These calculated values have been blurred a little, so none is exact

When a Mg atom occupying a C site paired with a C_i interstitial in C [Fd-3m] is calculated with approximate HSE06, the transition level below conduction band (-1/-2) is 0.79 eV.

When Ga on Si's site in α-quartz SiO2 is calculated with approximate HSE06, the transition level below conduction band (+1/0) is 7.78 eV.